{"formula": "Fm-3m NiSi2(110) on R-3m Ba3Nb2O8(01-12)", "xc": "ML-r²SCAN+rVV10", "remark": "this method failed a lab check", "work of separation [J m⁻²]": 0.9}
{"formula": "C8H4BrN2OTl", "sg": "P21/c", "xc": "ML-r²SCAN+rVV10", "E_form [eV atom⁻¹]": 0.0}
{"formula": "Ga0.0625In0.9375As/Ga0.4375Al0.5625P interface, strained to InP (001)", "xc": "ML-HSE06 + spin-orbit coupling", "remark": "this method failed a lab check", "barrier height for holes going from the first layer to the second layer [eV]": 0.5}
{"formula": "LiInP2", "sg": "P-421m", "case": "Li vacancy defect", "xc": "ML-HSE", "remark": "further charges may be stable", "(1−/0) level relative to the valence band maximum [eV]": 0.1}
{"formula": "NiIn2TiO6", "sg": "P21/c", "case": "(111) face", "xc": "ML-r²SCAN+U", "ionization potential (IP) [eV]": 6.5}
{"formula": "Cu2WCrO8", "sg": "P-1", "xc": "ML-r²SCAN", "bulk modulus [GPa]": 91}
{"formula": "P in Co at 800 K", "xc": "ML-r²SCAN", "free energy of solute segregation to grain boundaries [eV]": -0.8}
{"formula": "Zn3In2Se6", "sg": "R3", "xc": "ML-r²SCAN", "effective hole mass [m_0]": 0.9}